Compound, Space group, System, Theory, Remark, Result
K3Cu3As2, R-3m, "As migration by the interstitial mechanism, path: the easiest", ML-HSE06 on a learned potential's paths, -, diffusion energy barrier 0.6 eV
tetragonal SrCuSeF, P4/nmm, O substitutional on F (OF), ML-HSE06, further charges may be stable, acceptor level (-1/0) above Ev 0.1 eV
tetragonal Zr4FeSi4Pd9, P4/mmm, -, ML-PBEsol, -, room-temperature resistivity 61 μΩ-cm
rhombohedral LaGaAu, R-3m, -, ML-r2SCAN, -, ωp 3.2 eV
orthorhombic Nb14MoRu, Cmmm, -, ML-r2SCAN, -, predicted band-gap energy 0.0 eV
orthorhombic La3Ir, Pnma, "neutral Ir vacancy (VIr), in the iridium-rich limit", ML-r2SCAN, -, formation energy E_f 2.4 eV
cubic Zr3Zn2O, P4_132, -, ML-HSE06, -, predicted band-gap energy 0.0 eV
C12H16O7, P-1, -, ML-r2SCAN+rVV10, -, hole effective mass 11 m₀
face-centered cubic magnesium, -, isolated As impurity, ML-r2SCAN, -, solution energy E_sol (elemental solute reference) -0.7 eV
hexagonal Dy3FeGaSe7, P6_3, -, ML-r2SCAN and HSE06, -, ε_inf 7.3
interface between a-In0.7Ti0.3O1.65 and WS2 monolayer, -, -, ML-r2SCAN with hybrid band edges, a learned potential made the glass; this method failed a lab check, conduction band offset (In0.7Ti0.3O1.65 relative to WS2) -0.5 eV
Ru(10-10) deposited on Zn2SnO4(010) [spinel (110)], -, -, ML-r2SCAN+rVV10 with HSE06 band edges, this method failed a lab check, n-type SBH 0.3 eV